ML-r2SCAN gives barium gallate (BaGa$_2$O$_4$) [Aem2] a m$_h$* of 5.8 m0.
ML-r²SCAN+U gives MnIn2F4 [I4/mmm] a m$_h$* of 2.84 m0.
ML-r²SCAN+rVV10 predicts that RbRaI$_3$ [Cmcm] has a m$_h$* of 2.33 m0.
ML-r2SCAN predicts that TlH$_2$MnO$_4$ [C2/c] has a m$_h$* of 3.21 m0.
ML-r2SCAN gives Tb3Ge3S3N5 [Pnma] a m$_h$* of 1.34 m0.
ML-r²SCAN+rVV10 predicts that Ba$_3$SrSc$_4$B$_4$S$_{16}$ [C2/c] has a m$_h$* of 1.82 m0.
ML-r2SCAN predicts that KTh$_2$N$_3$ [P312] has a m$_h$* of 1.43 m0.
ML-r²SCAN+U gives barium manganese fluoride (BaMnF$_4$) [I4$_1$/amd] a m$_h$* of 13.2 m0.
ML-r2SCAN gives NaH3S2O6 [P21/c] a m$_h$* of 11.4 m0.
ML-r2SCAN predicts that K$_6$Na$_2$Ho$_2$Ge$_3$F$_{20}$ [Cmcm] has a m$_h$* of 8.2 m0.
ML-r2SCAN predicts that hafnium titanate (HfTiO$_4$) [P1] has a m$_h$* of 4.2 m0.
ML-r²SCAN+rVV10 gives C6H14Cl4Si4 [Pnnm] a m$_h$* of 4.7 m0.
ML-r2SCAN gives Sr$_2$CaAs$_2$F$_{12}$ [C2/m] a m$_h$* of 6.3 m0.
ML-r2SCAN gives RbPbAlF$_6$ [Imma] a m$_h$* of 5.0 m0.
ML-r2SCAN gives SrGe(PO4)2 [C2/c] a m$_h$* of 2.83 m0.
ML-r2SCAN predicts that Li$_2$Pu$_2$GeCl$_2$F$_{12}$ [Cm] has a m$_h$* of 16.6 m0.
ML-r²SCAN+rVV10 predicts that LiAg$_3$SnSe$_4$ [P$\bar{4}$3m] has a m$_h$* of 0.67 m0.
ML-r2SCAN predicts that BaAl$_2$GeO$_6$ [C2/c] has a m$_h$* of 3.5 m0.
ML-r2SCAN gives GaAlBN$_3$ [Cc] a m$_h$* of 1.31 m0.
ML-r²SCAN+rVV10 predicts that Si3H12BN [P21/c] has a m$_h$* of 4.8 m0.
ML-r²SCAN+rVV10 predicts that KAg$_3$I$_4$Br$_8$ [R$\bar{3}$m] has a m$_h$* of 1.64 m0.
ML-r²SCAN+rVV10 gives TaPNCl$_7$ [P2$_1$/c] a m$_h$* of 12.5 m0.
ML-r2SCAN predicts that YSn$_7$Sb$_{12}$Cl$_7$O$_{28}$ [P2$_1$/m] has a m$_h$* of 2.80 m0.
ML-r²SCAN+U gives CoMnCr$_2$O$_6$ [R3] a m$_h$* of 6.4 m0.